ML estimates for materials that may not exist (not simulated directly)

ML-r²SCAN+rVV10 run on amorphous Zr64Hf21Al15 oxide (remark: a learned potential made the glass) finished: formation energy per atom = -3.62 eV atom⁻¹
ML-r²SCAN+rVV10 run on a-AgGeTeSe (atomic ratio Ag:Ge:Te:Se = 17:25:49:9) (remark: a learned potential made the glass) finished: formation energy per atom = 0.02 eV atom⁻¹
ML-r²SCAN+rVV10 run on a-Al–Zr–O–N (26 at.% Al, 15.9 at.% Zr, 32.5 at.% O and 25.6 at.% N) (remark: a learned potential made the glass) finished: formation energy per atom = -2.48 eV atom⁻¹
ML-r²SCAN+rVV10 run on a-PTeSe (atomic ratio P:Te:Se = 27:44:29) (remark: a learned potential made the glass) finished: formation energy per atom = 0.10 eV atom⁻¹
ML-r²SCAN+rVV10 run on a-Ga–Ti–O (34.8 at.% Ga, 4.3 at.% Ti and 60.9 at.% O) (remark: a learned potential made the glass) finished: formation energy per atom = -2.16 eV atom⁻¹
ML-r²SCAN+rVV10 run on a-NiBCH (atomic ratio Ni:B:C:H = 23:9:38:30, ρ = 2.327 g/cm³) (remark: a learned potential made the glass) finished: formation energy per atom = 0.25 eV atom⁻¹
ML-DFT-r2SCAN run on amorphous Fe46Co38Zr8B8 (remark: a learned potential made the glass) finished: formation energy per atom = 0.02 eV atom⁻¹
ML-r²SCAN+rVV10 run on a-Al–Ta–O (38.3 at.% Al, 1.2 at.% Ta and 60.5 at.% O) (remark: a learned potential made the glass) finished: formation energy per atom = -3.22 eV atom⁻¹
ML-r²SCAN+rVV10 run on a-Si–Al–Nb–O–N (17.6 at.% Si, 10.7 at.% Al, 9.9 at.% Nb, 33.4 at.% O and 28.4 at.% N) (remark: a learned potential made the glass) finished: formation energy per atom = -2.08 eV atom⁻¹
ML-r²SCAN+rVV10 run on a-GeAsSe (atomic ratio Ge:As:Se = 41:28:31) (remark: a learned potential made the glass) finished: formation energy per atom = -0.02 eV atom⁻¹
ML-r²SCAN+rVV10 run on a-Al–Zn–Sn–O (21 at.% Al, 15.5 at.% Zn, 5.5 at.% Sn and 58 at.% O) (remark: a learned potential made the glass) finished: formation energy per atom = -2.45 eV atom⁻¹
ML-DFT-r2SCAN run on amorphous Al58Cu24Ni18 (remark: a learned potential made the glass) finished: formation energy per atom = -0.22 eV atom⁻¹